Machine-learning estimates, not calculations

ML-HSE06 hybrid DFT predicts that a defect pair of a substitutional Si impurity at the O site and interstitial Cr (Si_O–Crᵢ) in ZnO (remark: shallow levels aren't counted) has a charge-state transition level (3+/2+) referenced to the VBM of 0.6 eV.